junction between Al0.875Ga0.125As and In0.375Al0.5625Ga0.0625P, strained to GaAs (001) / ML-HSE06 + spin-orbit coupling (remark: this method failed a lab check) / valence-band edge of the first layer above that of the second layer 0.29 eV
In0.1875Ga0.8125As0.875P0.125/GaAs0.5625Sb0.4375 on GaP(001) / ML-HSE06 + spin-orbit coupling (remark: this method failed a lab check) / valence-band edge of the first layer above that of the second layer -0.62 eV
junction between In0.75Ga0.25As0.4375P0.5625 and CdS0.6875Te0.3125, strained to ZnTe (001) / ML-HSE06 + spin-orbit coupling (remark: this method failed a lab check) / valence-band edge of the first layer above that of the second layer 0.44 eV
junction between ZnO and In0.1875Al0.5625Ga0.25N, strained to In0.3125Al0.6875N (10−10) / ML-HSE06 + spin-orbit coupling (remark: this method failed a lab check) / valence-band edge of the first layer above that of the second layer 0.23 eV
junction between In0.9375Al0.0625As0.1875P0.8125 and In0.125Al0.625Ga0.25As0.5Sb0.5, strained to GaAs (001) / ML-HSE06 + spin-orbit coupling (remark: this method failed a lab check) / valence-band edge of the first layer above that of the second layer -0.64 eV
junction between InAs0.75P0.25 and MgS, strained to InP (001) / ML-HSE06 + spin-orbit coupling (remark: this method failed a lab check) / valence-band edge of the first layer above that of the second layer 2.24 eV
junction between InAs0.875Sb0.125 and In0.1875Ga0.8125Sb, strained to GaSb (110) / ML-HSE06 + spin-orbit coupling (remark: this method failed a lab check) / valence-band edge of the first layer above that of the second layer -0.53 eV
junction between Zn0.9375Cd0.0625S0.6875Te0.3125 and Si0.0625Ge0.9375, strained to GaAs0.8125Sb0.1875 (001) / ML-HSE06 + spin-orbit coupling (remark: this method failed a lab check) / valence-band edge of the first layer above that of the second layer -1.11 eV
Zn0.5Cd0.5Se0.9375Te0.0625/In0.5Al0.5As on InP(001) / ML-HSE06 + spin-orbit coupling (remark: this method failed a lab check) / valence-band edge of the first layer above that of the second layer -0.48 eV
junction between InAs and GaP, strained to InP (001) / ML-HSE06 + spin-orbit coupling (remark: this method failed a lab check) / valence-band edge of the first layer above that of the second layer 0.22 eV
junction between MgS0.125Se0.625Te0.25 and ZnS0.375Se0.3125Te0.3125, strained to InP (001) / ML-HSE06 + spin-orbit coupling (remark: this method failed a lab check) / valence-band edge of the first layer above that of the second layer -0.63 eV
junction between Al0.125Ga0.875As0.1875Sb0.8125 and GaAs0.5Sb0.5, strained to In0.625Al0.375As (001) / ML-HSE06 + spin-orbit coupling (remark: this method failed a lab check) / valence-band edge of the first layer above that of the second layer 0.19 eV
junction between MgS0.9375Se0.0625 and In0.375Al0.625P, strained to GaAs (001) / ML-HSE06 + spin-orbit coupling (remark: this method failed a lab check) / valence-band edge of the first layer above that of the second layer -1.76 eV
junction between GaSb and In0.4375Al0.5625As0.75Sb0.25, strained to InP (110) / ML-HSE06 + spin-orbit coupling (remark: this method failed a lab check) / valence-band edge of the first layer above that of the second layer 0.85 eV
GaSb/Al0.5625Ga0.4375As0.4375Sb0.5625 on In0.25Al0.75Sb(001) / ML-HSE06 + spin-orbit coupling (remark: this method failed a lab check) / valence-band edge of the first layer above that of the second layer 0.30 eV
In0.25Al0.75Sb/InP0.625Sb0.375 on GaSb(001) / ML-HSE06 + spin-orbit coupling (remark: this method failed a lab check) / valence-band edge of the first layer above that of the second layer 0.21 eV
junction between In0.125Ga0.875P0.75Sb0.25 and In0.6875Ga0.3125As0.25P0.75, strained to GaAs (001) / ML-HSE06 + spin-orbit coupling (remark: this method failed a lab check) / valence-band edge of the first layer above that of the second layer 0.27 eV
InAs/In0.3125Ga0.6875P on In0.25Al0.75As(001) / ML-HSE06 + spin-orbit coupling (remark: this method failed a lab check) / valence-band edge of the first layer above that of the second layer 0.52 eV
junction between Ge and Si0.71875Ge0.28125, strained to GaAs (110) / ML-HSE06 + spin-orbit coupling (remark: this method failed a lab check) / valence-band edge of the first layer above that of the second layer 0.45 eV
junction between Hg0.1875Mg0.8125S and Si0.78125Ge0.21875, strained to Si0.5Ge0.5 (001) / ML-HSE06 + spin-orbit coupling (remark: this method failed a lab check) / valence-band edge of the first layer above that of the second layer -1.75 eV
junction between In0.125Al0.3125Ga0.5625As and Si0.9375Sn0.0625, strained to AlAs (001) / ML-HSE06 + spin-orbit coupling (remark: this method failed a lab check) / valence-band edge of the first layer above that of the second layer -0.12 eV
junction between In0.25Ga0.75P and Al0.375Ga0.625As, strained to In0.4375Ga0.5625P (001) / ML-HSE06 + spin-orbit coupling (remark: this method failed a lab check) / valence-band edge of the first layer above that of the second layer -0.22 eV
junction between In0.125Ga0.875Sb and In0.1875Al0.8125P0.0625Sb0.9375, strained to InAs (110) / ML-HSE06 + spin-orbit coupling (remark: this method failed a lab check) / valence-band edge of the first layer above that of the second layer 0.39 eV
MgS0.4375Se0.5625/ZnSe on Si(001) / ML-HSE06 + spin-orbit coupling (remark: this method failed a lab check) / valence-band edge of the first layer above that of the second layer -1.01 eV
junction between Zn0.3125Cd0.6875Te and Zn0.25Mg0.75Te, strained to CdTe (110) / ML-HSE06 + spin-orbit coupling (remark: this method failed a lab check) / valence-band edge of the first layer above that of the second layer 0.51 eV
junction between Hg0.5625Cd0.4375Te and CdSe, strained to CdTe (001) / ML-HSE06 + spin-orbit coupling (remark: this method failed a lab check) / valence-band edge of the first layer above that of the second layer 0.67 eV
junction between Al0.1875Ga0.8125Sb and InAs, strained to GaAs (001) / ML-HSE06 + spin-orbit coupling (remark: this method failed a lab check) / valence-band edge of the first layer above that of the second layer 0.72 eV
Ge/AlAs0.3125P0.6875 on AlAs0.9375P0.0625(001) / ML-HSE06 + spin-orbit coupling (remark: this method failed a lab check) / valence-band edge of the first layer above that of the second layer 1.42 eV
junction between InP and In0.6875Al0.125Ga0.1875As, strained to ZnSe0.5Te0.5 (001) / ML-HSE06 + spin-orbit coupling (remark: this method failed a lab check) / valence-band edge of the first layer above that of the second layer -0.45 eV
junction between Zn0.4375Cd0.5625Se and In0.1875Al0.8125As, strained to InP (001) / ML-HSE06 + spin-orbit coupling (remark: this method failed a lab check) / valence-band edge of the first layer above that of the second layer -0.56 eV
junction between In0.0625Al0.9375As and ZnSe, strained to InP (001) / ML-HSE06 + spin-orbit coupling (remark: this method failed a lab check) / valence-band edge of the first layer above that of the second layer 0.42 eV
junction between In0.1875Al0.25Ga0.5625As0.375P0.625 and In0.625Al0.375As0.1875P0.8125, strained to GaAs (001) / ML-HSE06 + spin-orbit coupling (remark: this method failed a lab check) / valence-band edge of the first layer above that of the second layer 0.10 eV